Estimates, from a fitted model

For each compound: ML-estimated total thermal conductivity [W/(cm K)]; ML-estimated Debye θ [kelvins]; ML-estimated bulk modulus [gigapascals]
MgNaS: 0.096 370 39.9
Ag0.9Sb0.1 (Fm-3m): 0.58 190 89
Cr2Ge3Pb6Se15: 0.0050 170 35.4
Rb3Na2FeS4: 0.0110 210 25.1
Zn2Ge: 0.214 320 71
Ba2HoTl3O7: 0.0113 250 95
Ca0.4Sr0.6F2: 0.0395 410 72
Rb2TiO3: 0.0151 280 47.4
Ga3AgAs2S2: 0.0179 280 68
Fe3Gd5O12: 0.0393 420 150
AsPdRbS5 (P21/c): 0.0161 190 16.9
Pr3Al5O12: 0.077 620 173
BaLa2CuO5: 0.0203 360 110
Ca4GdAu3O10: 0.0196 330 109
Dy2GeSe5 (P21/m): 0.0104 230 57
BaTiTe3: 0.0053 170 34.4
SeC5BrO5: 0.0235 200 12.1
AgCoS2: 0.0350 270 86
Mg(BO2)2: 0.144 910 174
Sc1.8Er0.2O3 (Ia-3): 0.093 640 186
Y1.12Co0.98Sb0.891Mn0.009: 0.0240 290 95
RbAg2I3: 0.00164 95 11.3
CsBeAs: 0.0409 240 31.8
Zr5AgSb3: 0.084 300 112
SrSn(BiO3)2: 0.0144 320 97
SrS4: 0.0122 250 29.4
Ca2.016Sr0.864Fe0.09Mn0.03Al2Si3O12: 0.0498 740 158
MoBi0.4Sn1.6S4: 0.0110 220 39.3
NdSbSe2O: 0.0147 210 61
Ca3.14Gd0.86Bi3: 0.0133 190 41.0
Zr0.25Hf0.75N0.94: 0.58 460 250